Learned estimates of DFT results for known or invented materials (not first-principles results).

Calculations on Ca3Mg3Sc8Ni2Ag2 (#10) with ML-r²SCAN yield a rms Fermi velocity of 2.29 ×10⁵ m/s. Calculations on Y2Rh4GaAc3 intermetallic (#115) with ML-r²SCAN yield a rms Fermi velocity of 3.83 ×10⁵ m/s. Calculations on La2Al3AgSi4 (lanthanum aluminum silver silicide) (#115) with ML-r²SCAN yield a rms Fermi velocity of 6.35 ×10⁵ m/s. With ML-r²SCAN, we obtain for SrAgNi2Si2 (P-6m2) a rms Fermi velocity of 6.12 ×10⁵ m/s. With ML-r²SCAN, we obtain for Ti4Rh7Si6 (titanium rhodium silicide) (#229) a rms Fermi velocity of 2.19 ×10⁵ m/s. With ML-r²SCAN, we obtain for GdFe2CoAg10Bi2 (#47) a rms Fermi velocity of 4.88 ×10⁵ m/s. Calculations on NbCo6Mo intermetallic (#38) with ML-r²SCAN yield a rms Fermi velocity of 2.27 ×10⁵ m/s. With ML-r²SCAN, we obtain for Pd4CuZn3 (I4/mmm) a rms Fermi velocity of 9.6 ×10⁵ m/s. Calculations on AcRhCuGe2 (actinium rhodium copper germanide) (#119) with ML-r²SCAN yield a rms Fermi velocity of 4.95 ×10⁵ m/s. Calculations on CsCu2GaTe4 (cesium copper gallium telluride) (#121) with ML-r2SCAN+rVV10 yield a rms Fermi velocity of 3.81 ×10⁵ m/s. With ML-r²SCAN, we obtain for VGa11 intermetallic (#15) a rms Fermi velocity of 5.09 ×10⁵ m/s. Calculations on BaZr4V2As2P5 (#99) with ML-r²SCAN yield a rms Fermi velocity of 4.03 ×10⁵ m/s. With ML-r2SCAN+rVV10, we obtain for Sr2MgZnSb4 (strontium magnesium zinc antimonide) (#119) a rms Fermi velocity of 10.0 ×10⁵ m/s. Calculations on AcPtBi intermetallic (#123) with ML-r²SCAN yield a rms Fermi velocity of 5.29 ×10⁵ m/s. Calculations on Ni2GaBi (Pmmn) with ML-r²SCAN yield a rms Fermi velocity of 5.84 ×10⁵ m/s. With ML-r²SCAN, we obtain for MgZr12Al10Co4Au2 (P4/mmm) a rms Fermi velocity of 2.68 ×10⁵ m/s.